Surrogate-model predictions

Interstitial C next to interstitial Co in silicon was studied in ML-estimated HSE06, where its binding energy with pair and constituents neutral equals 1.56 eV.

A nearest-neighbor pair of an extra, interstitial F atom and a Li atom occupying a Si site in α-quartz SiO2 was studied in ML-estimated HSE06 (remark: shallow levels aren't counted), where its thermodynamic -2/-3 level above the valence band equals 4.84 eV.

A nearest-neighbor pair of substitutional Sb on the In sublattice and an Ag_In substitution in crystalline InGaZnO4, with Ga and Zn ordered in rows was studied in estimated HSE06, where its complex binding energy, Ag_In(0) + Sb_In(+2) → Ag_In–Sb_In(+2) equals 0.23 eV.

Mo substituting Ga and migrating via a Ga vacancy [0] in GaSb (zinc-blende) was studied in ML-predicted HSE06, where its rate-limiting migration barrier equals 1.82 eV.